Estimated by a model fitted to DFT

Cu(110) (Fm-3m)/BaMoO4(101) (I41/a) stack
functional: surrogate r²SCAN+rVV10
remark: this method failed a lab check: work of separation
work of separation per unit area: 0.81 J/m^2

MoB2(10-11) (R-3m)/MoTe2(001) (P21/m) stack
functional: surrogate r²SCAN+rVV10
work of separation per unit area: 1.6 J/m^2

WTe2(001) (Pmn21)/Pd2Si(10-10) (P-62m) stack
functional: surrogate r²SCAN+rVV10
work of separation per unit area: 1.31 J/m^2

P63/mmc Ta2AlC(0001) on C2/c GdNbO4(110)
functional: surrogate r²SCAN+rVV10
remark: this method failed a lab check: work of separation
work of separation per unit area: 1.77 J/m^2

Ba2HfS4(110) (I4/mmm)/MoS2(0001) (R3m) stack
functional: surrogate r²SCAN+rVV10
work of separation per unit area: 0.22 J/m^2

Ba2ZnO3(001) (C2/c)/LaOBr(001) (P4/nmm) stack
functional: surrogate r²SCAN+rVV10
work of separation per unit area: 0.36 J/m^2

V3S(100) (I-42m)/NaF(100) (Fm-3m) stack
functional: surrogate r²SCAN+rVV10
remark: this method failed a lab check: work of separation
work of separation per unit area: 0.92 J/m^2

P63/mmc AuSn(0001) on P63/mmc Mg(0001)
functional: surrogate r²SCAN+rVV10
work of separation per unit area: 2.2 J/m^2

ErMg(110) (Pm-3m)/Co2AlSi2(11-20) (P-3m1) stack
functional: surrogate r²SCAN+rVV10
work of separation per unit area: 3.07 J/m^2

YPt2(111) (Fd-3m)/MoC(10-10) (P-6m2) stack
functional: surrogate r²SCAN+rVV10
work of separation per unit area: 3.9 J/m^2

Li(100) (Im-3m)/Y2BiO2(103) (I4/mmm) stack
functional: surrogate r²SCAN+rVV10
work of separation per unit area: 1.16 J/m^2

MgCu2(110) (Fd-3m)/FeNi(100) (P4/mmm) stack
functional: surrogate r²SCAN+rVV10
work of separation per unit area: 3.89 J/m^2